| Formula | Symmetry | Theory | Remark | Result |
|---|---|---|---|---|
| Si2BiTe4 | P4/nnc | ML-r2SCAN+rVV10 | - | electron effective mass 0.39 m0 |
| PdSc₄ | I4/m | ML-DFT (r2SCAN) | - | bulk modulus K 69 GPa |
| ZnSi₃P₄ | Cm | ML-DFT (r2SCAN) | - | G-modulus 57 GPa |
| Ca contact to ZnO(0001̄) | - | ML-DFT (r2SCAN) | - | interfacial energy σ -6.74 J/m^2 |
| Fm-3m Th(100) on Fm-3m GeTe(110) | - | ML-r2SCAN+rVV10 with HSE06 band edges | this method failed a lab check | φBn 0.31 eV |
| fcc Ni(100)/tetragonal ThOTe(001) | - | ML-r2SCAN+rVV10 with HSE06 band edges | this method failed a lab check | φBn -0.19 eV |
| chlorine in hexagonal close-packed cobalt at 450 K | - | ML-DFT (r2SCAN) | - | grain boundary segregation free energy -1.13 eV |
| Mn₂TiS₄ | Cm | ML-PBEsol + SOC | - | resistivity ρ at 300 K 127 micro-ohm cm |